Predictions of a model fitted to DFT for known or invented materials (not first-principles results):

ML-DFT-r2SCAN run on amorphous SiO2/HfO2 with a mixed-oxide dipole layer (75% Be, 25% Tc) (remark: a learned potential made the glass; this method failed a lab check; the HfO2 is largely crystalline) finished: gate threshold voltage shift = 0.00 V
ML-r2SCAN+rVV10 run on Cs2Sr3I8 (C2/m) finished: formation energy per atom = -1.9 eV atom⁻¹
ML-DFT-r2SCAN run on indium (I4/mmm), dilute Mn impurity finished: ΔH_sol (elemental solute reference) = 0.4 eV
ML-DFT-r2SCAN run on WOsB2 (Amm2) finished: formation energy per atom = -0.2 eV atom⁻¹